CsS(010)/SrGa4O7(100) interface
functional: ML-r2SCAN+rVV10
remark: this method failed a lab check
work of separation: 1.1 J/m²

MgF2(110)/MgI2(0001) interface
functional: ML-r2SCAN+rVV10
remark: this method failed a lab check
work of separation: 0.2 J/m²

KBr(110)/YNiBi(110) interface
functional: ML-r2SCAN+rVV10
remark: this method failed a lab check
work of separation: 0.7 J/m²

SrAu2O4(100)/BaGeF6(10-10) interface
functional: ML-r2SCAN+rVV10
remark: this method failed a lab check
work of separation: 0.7 J/m²

Ti5Se4(100)/SrF2(110) interface
functional: ML-r2SCAN+rVV10
remark: this method failed a lab check
work of separation: 0.4 J/m²

Si2N2O(110)/GeS(001) interface, coincidence cell 2
functional: ML-r2SCAN+rVV10
remark: this method failed a lab check
work of separation: 0.9 J/m²

LiI(100)/RuAl(100) interface
functional: ML-r2SCAN+rVV10
remark: this method failed a lab check
work of separation: 1.6 J/m²

MgTe2(100)/Tm(10-11) interface
functional: ML-r2SCAN+rVV10
remark: this method failed a lab check
work of separation: 2.9 J/m²